Estimates, from a fitted model

# ML-estimated bulk modulus K [GPa]; ML-estimated mean atomic volume [Å³ per atom]
DyMn4Si12 = 150 13.53
V7Bi (I4/mmm) = 150 14.84
Sn2SeS (R3m) = 37 25.4
EuSCl = 55 23.4
K2Cu3Ge5O14 = 57 13.58
Rh2.01SiO5.1F0.9H0.43 = 140 10.68
MgS2 = 68 18.75
N15Al4 = 90 10.38
Ge2Ru3 = 220 14.14
Mn2FeAgSe4 = 47 24.1
PtTiF6 (Fm-3m) = 22 14.32
Ir0.9Re0.1 = 350 14.17
ScO = 170 11.30
Mn2GaC = 150 11.54
Ru0.75Ti0.25B2 = 270 8.83
BiS3N2F15 (P21/c) = 11 15.32
Ba1.9Cd0.1InO3Br = 71 19.63
In4N5O3 = 160 12.23
BaLaAlO4 = 110 14.99
Tb0.94Gd0.06 = 41 31.8
Ge3NiS6 = 32 20.4
Pt0.54Te2Cr0.46 = 47 25.0
MgZnTe2 = 43 30.5
NaMnV0.6Ge1.4O6 = 90 12.14